A fitted model's guesses for possibly hypothetical materials

1. tetragonal Hf₂ZrTaN(102) surface (space group P4/mmm): ML-r2SCAN surface energy σ 2.35 J m⁻²
2. rhombohedral NaPrSe₂ (space group R3̄m), Zr_{Pr}: ML-DD-RSH-CAM (remark: further charges may be stable; 4f levels left out) trap level E_t − E_v (0/-) 2.99 eV
3. Al₀.₇₈La₀.₂₂O₁.₅ glass: ML-r2SCAN with HSE06's shift (remark: a learned potential made the glass; this method failed a lab check) predicted E_g (Tauc) 6.18 eV
4. monoclinic Li₂TaNbSe₂O₁₂ (space group P2₁): ML-PBEsol formation enthalpy -1.78 eV per atom
5. orthorhombic Cr₅Ru₆Rh(112) surface (space group Immm): ML-r2SCAN WF 4.56 eV
6. rhombohedral La₂SnAt₂ (space group R3̄m): ML-HSE06 predicted E_g 0.55 eV
7. rhombohedral MoS₂(0001) contacted by AlB2-type YSi₂(101̄1): ML-r2SCAN+rVV10 with HSE06 band edges (remark: this method failed a lab check) φ_Bn 0.30 eV
8. BeGa2C2 (space group P212121): ML-r2SCAN κ_L (avg., isotopically pure, 300 K, r2SCAN-BTE) 17.5 W m⁻¹ K⁻¹
9. TlAlGeS3 (space group P21/m), (11-1) surface: ML-r2SCAN+rVV10 surface energy σ 0.37 J m⁻²
10. triclinic BaCd₂Ni₃P₆O₂₁ (space group P1̄), absolute temperature 300 K: ML-r2SCAN+U κ_lat without phonon-isotope scattering 2.25 W m⁻¹ K⁻¹
11. Sr₀.₅Pb₀.₅Zr₀.₇₅Hf₀.₂₅O₃/AgTaO₃ heterojunction, coherently strained to (001)-oriented SrTiO₃: an ML model of a dielectric-dependent hybrid+SOC (remark: this method failed a lab check) band offset CBM(AgTaO₃) − CBM(Sr₀.₅Pb₀.₅Zr₀.₇₅Hf₀.₂₅O₃) -1.12 eV
12. W₀.₀₆As₀.₀₄Te₀.₅₄S₀.₃₆ glass: ML-r2SCAN+rVV10 (remark: a learned potential made the glass) elastic modulus 18.2 GPa
13. trigonal BaMg₂P₂(101̄1) contacted by L10 MnPt(110): ML-r2SCAN+rVV10 with HSE06 band edges (remark: this method failed a lab check) φ_Bn 0.34 eV
14. Ba6Y2Lu3Ga9O27 (space group C2/m): ML-r2SCAN static relative permittivity 13.8
15. Si(110) with a TiIr overlayer, with Al segregated at the interface: ML-r2SCAN with HSE06 band edges (remark: this method failed a lab check) φ_Bn 0.49 eV
16. triclinic Zr₉HfO₂₀(012) surface (space group P1): ML-r2SCAN+U surface energy σ 1.29 J m⁻²
17. film of tetragonal CaO₂(001) on orthorhombic OsP₂(010), lattice match 3: ML-r2SCAN+rVV10 (remark: this method failed a lab check) interfacial work of separation 1.26 J m⁻²
18. tetragonal Li₂MgSiTe₄ (space group I4̄2m): ML-r2SCAN+rVV10 (remark: without LO-TO splitting) highest optical phonon frequency at Γ 375 cm^-1
19. orthorhombic CdZnAsP (space group P2₁2₁2₁): ML-r2SCANh formation enthalpy -0.19 eV per atom
20. cubic boron antimonide, absolute temperature 300 K: ML-r2SCAN κ_lat without phonon-isotope scattering 237 W m⁻¹ K⁻¹
21. trigonal AlSi₂C₂N (space group P3m1): ML-HSE06 predicted E_g 2.71 eV
22. Ta8Ni7N6 (space group R-3): ML-r2SCAN K_0 271 GPa
23. Y3AlN4 (space group Cm), N vacancy, in the growth that favours it most: ML-r2SCAN with HSE06 band edges (remark: further charges may be stable) ΔH_f (E_F = E_VBM + E_g/2) -0.74 eV
24. rhombohedral MoAl₂S₄ (space group R3̄m): ML-r2SCAN+rVV10 K_0 44.3 GPa